Compound  Space group  Case  Theory  Remark  Result
cubic Hf15ZrO32 (hafnium zirconium oxide)  #229  neutral oxygen monovacancy (V_O), oxygen-rich environment  ML-PBEsol  -  E_f 5.83 eV
a-Si0.2C0.75N0.05 (density 2.153 g/cm³)  -  -  ML-r2SCAN+rVV10  a learned potential made the glass  formation energy 0.47 eV atom⁻¹
tetragonal Pd5SiSb(112) surface  #123  -  ML-r2SCAN  -  work function 4.82 eV
Be2Si3CSb4  P21  -  ML-r2SCAN  -  electron effective mass 0.39 m_0
trigonal Li6Zn3N4 (lithium zinc nitride)  #156  sulfur dopant on a nitrogen site (S_N)  ML-DD-RSH-CAM  further charges may be stable  charge-state transition level (+/0) referenced to the VBM 2.46 eV
tetragonal Y2Rh3PdGa4 intermetallic  #115  one palladium and one rhodium atom with their lattice sites swapped, charge: 0  ML-r2SCAN  -  swap energy ΔE_swap for two nearby atoms -0.07 eV
LiBa4CaTc8B4O28  Fmm2  -  ML-PBEsol  -  E_form -2.14 eV atom⁻¹
film of YRh on GaAs (001)  -  -  ML-r2SCAN with HSE06 band edges  this method failed a lab check  Schottky barrier Φn 0.32 eV
a-H23N8O6Si63 (density 2.115 g/cm³)  -  -  ML-r2SCAN+rVV10  a learned potential made the glass  Young's modulus E 80 GPa
InSe (0001) [P6_3/mmc]/La2GeI2 (0001) [R-3m] interface, lattice match 2  -  -  ML-r2SCAN+rVV10  this method failed a lab check  interface separation energy 0.17 J m-2
a-H35Nb10Ni19Ti36  -  -  ML-r2SCAN  a learned potential made the glass  material density 6.00 g/cm³
Pb3O4 (100) [Pbam]/CuGaS2 (110) [I-42d] interface  -  -  ML-r2SCAN+rVV10  this method failed a lab check  interface separation energy 0.81 J m-2
monoclinic Ge3F8  #14  -  ML-HSE06  -  high-frequency dielectric constant 2.61
monoclinic MgCu7O8 (magnesium copper oxide)  #8  magnesium self-interstitial (Mg_i)  ML-r2SCAN with HSE06 band edges  further charges may be stable  charge-state transition level (+/0) referenced to the VBM 2.00 eV
monolayer MoSi2N4 supported on Ni (111)  -  -  ML-r2SCAN+rVV10  -  unrelaxed interfacial cleavage energy 0.52 J m-2
a-Ga0.55Sn0.45O1.725  -  -  ML-r2SCAN  a learned potential made the glass  static k value 13.2
NaCaAsO4  P63  -  ML-r2SCAN  -  bulk modulus B0 65 GPa
bilayer MnSe2  -  -  ML-r2SCAN+rVV10  this method failed a lab check  separation work 0.316 J m-2
triclinic B2P2O7F2  #2  -  ML-r2SCAN  -  static εr 4.19
cubic Ca3Mg2C (calcium magnesium carbide)  #216  -  ML-r2SCAN  -  E_form -0.01 eV atom⁻¹
trigonal AlCaSiN3  #162  -  ML-r2SCAN, quasi-harmonic to first order  -  mean linear thermal expansion coefficient at 300 K from r2SCAN 5.6 ppm/°C
cubic ZrMo2O8 (zirconium molybdenum oxide)  #198  one molybdenum and one zirconium atom with their lattice sites swapped, charge: 0  ML-r2SCAN  -  swap energy ΔE_swap for two nearby atoms 2.80 eV
a-Sb57Se30Te13  -  -  ML-r2SCAN  a learned potential made the glass  static k value 41.3
orthorhombic La2Cd2O5 (lanthanum cadmium oxide)  #46  -  ML-HSE06, on the structure from r2SCAN+U  -  high-frequency dielectric constant 4.13